GaAlP₂ (space group P4̄m2), Si_{Ga}, growth conditions giving the lowest defect formation energy | ML-r²SCAN with HSE06 band edges (remark: further charges may be stable) | formation energy with Fermi level in mid gap 0.01 eV
GaAs (space group F-43m), S on As's site, in the growth that favours it most | ML-r²SCAN with HSE06 band edges (remark: further charges may be stable) | formation energy with Fermi level in mid gap 0.56 eV
LaSiBO5 (space group P31), S on O's site, in the growth that favours it most | ML-r²SCAN with HSE06 band edges (remark: further charges may be stable) | formation energy with Fermi level in mid gap 1.81 eV
Sn₂TeSe (space group Pmc2₁), Va_{Se}, growth conditions giving the lowest defect formation energy | ML-r²SCAN with HSE06 band edges (remark: further charges may be stable) | formation energy with Fermi level in mid gap 1.32 eV
AgAlP₂Se₆ (space group P3̄1c), F_{Se}, growth conditions giving the lowest defect formation energy | ML-r²SCAN+rVV10 with HSE06 band edges (remark: further charges may be stable) | formation energy with Fermi level in mid gap 1.15 eV
SrMgP₃O₂N₅ (space group P2₁/c), La_{Sr}, growth conditions giving the lowest defect formation energy | ML-r²SCAN with HSE06 band edges (remark: further charges may be stable) | formation energy with Fermi level in mid gap 0.42 eV
Zr3TiO8 (space group I-42m), interstitial H | an ML model of the study of a defect (r²SCAN, against HSE06's band edges) (remark: further charges may be stable) | defect's formation energy in mid-gap, under the growth that favours it 0.72 eV
Al₄SnO₇ (space group Pmn2₁), Hᵢ | an ML model of the study of a defect (r²SCAN, against HSE06's band edges) (remark: further charges may be stable) | defect's formation energy in mid-gap, under the growth that favours it 1.05 eV
Hg3CdSe4 (space group Pmn21), interstitial H | an ML model of the study of a defect (r²SCAN, against HSE06's band edges) (remark: further charges may be stable) | defect's formation energy in mid-gap, under the growth that favours it 0.65 eV
MgZnSe2 (space group P-4m2), P on Se's site | an ML model of the study of a defect (r²SCAN+rVV10, against HSE06's band edges) (remark: further charges may be stable) | defect's formation energy in mid-gap, under the growth that favours it 1.02 eV
HgZn₂Se₃ (space group Cmc2₁), B_{Se}, growth conditions giving the lowest defect formation energy | ML-r²SCAN+rVV10 with HSE06 band edges (remark: further charges may be stable) | formation energy with Fermi level in mid gap 3.87 eV
eulytite-type Bi₄Ge₃O₁₂, Al_{Ge}, growth conditions giving the lowest defect formation energy | ML-r²SCAN with HSE06 band edges (remark: further charges may be stable) | formation energy with Fermi level in mid gap -0.22 eV
C7H12O2 (space group P21), F on O's site, in the growth that favours it most | ML-r²SCAN with HSE06 band edges (remark: further charges may be stable) | formation energy with Fermi level in mid gap 1.84 eV
LaCuTeS (space group P21/c), interstitial H, in the growth that favours it most | ML-r²SCAN with HSE06 band edges (remark: further charges may be stable) | formation energy with Fermi level in mid gap 1.70 eV
SnS₂ (space group P6₃mc), Sb_{Sn} | an ML model of the study of a defect (r²SCAN+rVV10, against HSE06's band edges) (remark: further charges may be stable) | defect's formation energy in mid-gap, under the growth that favours it 0.16 eV
Ge3N4 (space group P31c), Cr on Ge's site | an ML model of the study of a defect (r²SCAN, against HSE06's band edges) (remark: further charges may be stable) | defect's formation energy in mid-gap, under the growth that favours it 1.26 eV
AgCd₂GaSe₂S₂ (space group Cm), Hᵢ | an ML model of the study of a defect (r²SCAN+rVV10, against HSE06's band edges) (remark: further charges may be stable) | defect's formation energy in mid-gap, under the growth that favours it 1.02 eV
CaZrV2O8 (space group I-4m2), Li on Ca's site, in the growth that favours it most | ML-r²SCAN with HSE06 band edges (remark: further charges may be stable) | formation energy with Fermi level in mid gap 1.19 eV
MgBe₃Se₄ (space group P4̄m2), As_{Se} | an ML model of the study of a defect (r²SCAN, against HSE06's band edges) (remark: further charges may be stable) | defect's formation energy in mid-gap, under the growth that favours it 0.65 eV
Ca₃SnO (space group Pm3̄m), P_{O} | an ML model of the study of a defect (r²SCAN, against HSE06's band edges) (remark: further charges may be stable) | defect's formation energy in mid-gap, under the growth that favours it 2.02 eV
HgMg₂S₃ (space group Cc), C_{S} | an ML model of the study of a defect (r²SCAN+rVV10, against HSE06's band edges) (remark: further charges may be stable) | defect's formation energy in mid-gap, under the growth that favours it 5.35 eV
NASICON-type RbSn₂(PO₄)₃, N_{O}, growth conditions giving the lowest defect formation energy | ML-r²SCAN with HSE06 band edges (remark: further charges may be stable) | formation energy with Fermi level in mid gap 2.70 eV
Al₄As₃P (space group P4̄3m), Pᵢ, growth conditions giving the lowest defect formation energy | ML-r²SCAN with HSE06 band edges (remark: further charges may be stable) | formation energy with Fermi level in mid gap 3.48 eV